Properties predicted by machine learning for known or invented materials (not calculations)

[ML-DFT-HSE06] CdLaSe2 in #14, cadmium vacancy (V_Cd) (remark: further charges may be stable): (-/0) charge transition level above the VBM = 0.3 eV